## rhombohedral RbNpS2 (space group R-3m)
ML-r2SCAN+rVV10 results
bulk modulus B_0: 47.4 GPa

## monoclinic ZnCd2Te3 (space group Cc), (33-1) face
ML-r2SCAN meta-GGA results
surface energy σ: 0.29 J m-2